Calculated results with some random noise added

We ran approximate HSE06 on Al on Hf's site next to W on Hf's site in HfZrO4 (Pc) (an ordered alloy) and found that its binding energy of the pair in charge state -1 is -0.1 eV.
When the La_Hf-V_O pair in baddeleyite-type HfO2 is calculated with approximate HSE06, the binding energy of the 0 complex is 1.09 eV.
We ran approximate HSE06 on Zn at a site normally held by Al next to Zr occupying one Al site in alpha-Al2O3 (R-3c) and found that its fixed-charge binding energy (q = -1) is -0.16 eV.
When the O vacancy beside substitutional N on the O sublattice in monoclinic ZrO2 is calculated with approximate HSE06, the reaction energy gain for N_O(+2) + v_O(+2) → N_O–v_O(+4) is -0.34 eV.
We ran approximate HSE06 on C on Si's site next to interstitial Cu in Si-I (remark: the host may rearrange around C_Si–Cu_i(-1)) and found that its +1/-1 ionization level above the VBM is 0.57 eV.